Approximate values from a learned model for real and hypothetical materials

[ML-r²SCAN with HSE06's shift] a-Ti0.39Si0.32Al0.29O0.74N0.74 (remark: a learned potential made the glass; this method failed a lab check): predicted Tauc-plot optical bandgap = 3.36 eV
[ML-r²SCAN with HSE06's shift] amorphous Sb29Ga21Ge11Te39 (remark: a learned potential made the glass; this method failed a lab check): predicted Tauc-plot optical bandgap = 0.51 eV